Estimates, from a fitted model

Columns: ML-estimated Debye θ [kelvins]; ML-estimated highest phonon frequency [cm-1]; ML-estimated bulk modulus [GPa]
Ni0.61V0.39 is 470, 285, 193
CuGeRh is 330, 281, 158
Ca0.7Sr0.3Pd3P is 230, 341, 114
BiPSe is 190, 336, 45.2
ErOs4Sb12 is 260, 229, 112
Rb2HgB4C4 is 430, 1336, 78
TaSnO2 is 290, 631, 133
Sm1.96Tm0.04Ni1.93Fe is 210, 228, 82
Ti3Pt3N is 340, 547, 260
Y2CoSi8 is 500, 426, 105
Cd1.97Ni0.03Ge0.9Sn0.1 is 210, 181, 58
CeGa4Co is 320, 270, 96
AgSe3 is 160, 247, 28.0
Li0.88Nb3N2.8O1.2 is 450, 700, 223
YPdP2 is 350, 372, 115
KB(CO)4 is 330, 2153, 24.9
Ni6Si3.5Sn1.5 is 390, 398, 160
Mn5AlGe2 is 420, 364, 99
Zr1.12Ir0.245Ru0.735Sb0.9 is 280, 256, 155
Ta0.33Zr0.67Co2 is 360, 318, 193
Sm3LuMn3Nb6Ge9 is 350, 307, 126
Sn0.9In0.1Te is 190, 78.5, 37.5
VPtGa is 300, 238, 163
Fe2Al is 490, 343, 140